Estimated by a model fitted to DFT

Within ML-predicted HSE06, Cl on O's site next to Mg on Ti's site in anatase TiO2 (I41/amd) (remark: shallow levels aren't counted) is found to have an E(+/3+) - E_VBM of 1.08 eV.
Within estimated HSE06, C on O's site next to interstitial Si in alpha-quartz SiO2 (P3221) (remark: shallow levels aren't counted) is found to have an E(0/+) - E_VBM of 4.77 eV.
The Na–H complex (Na(Hf)–H(i)) in HfO4Zr (Pc) (chemically ordered alloy) was studied in ML-estimated HSE06 (remark: shallow levels aren't counted), where its E(2-/0) - E_VBM equals 1.37 eV.
The Si–Sr complex (Si(Te)–Sr(Cd)) in zinc-blende CdTe was studied in ML-estimated HSE06 (remark: shallow levels aren't counted), where its E(0/2+) - E_VBM equals 0.05 eV.
The Ge–Ru complex (Ge(Si)–Ru(C)) in 4H-CSi was studied in ML-predicted HSE06 (remark: shallow levels aren't counted), where its E(-/0) - E_VBM equals 2.64 eV.
Within estimated HSE06, the Al–vacancy complex (Al(Si)–V(Si)) in diamond cubic Si (remark: shallow levels aren't counted) is found to have an E(-/0) - E_VBM of 0.57 eV.
Zr on Al's site next to interstitial Cu in α-Al2O3 (R-3c) was studied in ML-HSE06 (remark: shallow levels aren't counted), where its E(-/0) - E_VBM equals 7.24 eV.
Within ML-HSE06, the C–Si complex (C(O)–Si(Ge)) in alpha-quartz GeO2 (P3_121) (remark: shallow levels aren't counted) is found to have an E(3+/4+) - E_VBM of 0.19 eV.
Within ML-predicted HSE06, the Nb–Sc complex (Nb(Al)–Sc(Al)) in 2H-AlN (remark: shallow levels aren't counted) is found to have an E(2-/-) - E_VBM of 5.51 eV.
Within ML-predicted HSE06, Ta on Zr's site next to interstitial Mn in monoclinic ZrO2 (P21/c) (remark: shallow levels aren't counted) is found to have an E(+/2+) - E_VBM of 3.29 eV.
Li on Mo's site next to Se on S's site in 2H-MoS2 (P63/mmc) was studied in ML-estimated HSE06 (remark: shallow levels aren't counted), where its E(-/0) - E_VBM equals 0.26 eV.
Within ML-HSE06, the K–Nb complex (K(Al)–Nb(La)) in rhombohedral AlLaO3 (remark: shallow levels aren't counted) is found to have an E(0/+) - E_VBM of 1.19 eV.
Within ML-HSE06, a vacancy of In next to interstitial O in zinc-blende InP (F-43m) (remark: shallow levels aren't counted) is found to have an E(0/+) - E_VBM of 0.41 eV.
The Cu–F complex (Cu(i)–F(i)) in monoclinic HfO2 was studied in ML-estimated HSE06 (remark: shallow levels aren't counted), where its E(+/2+) - E_VBM equals 0.99 eV.
The Si–Sn complex (Si(O)–Sn(Ga)) in β-Ga2O3 (C2/m) was studied in estimated HSE06 (remark: shallow levels aren't counted), where its E(3+/5+) - E_VBM equals 1.93 eV.
As on Ga's site next to Si on O's site in InGaZnO4 (P2/m) (an ordered alloy) was studied in surrogate HSE06 (remark: shallow levels aren't counted), where its E(+/2+) - E_VBM equals 1.62 eV.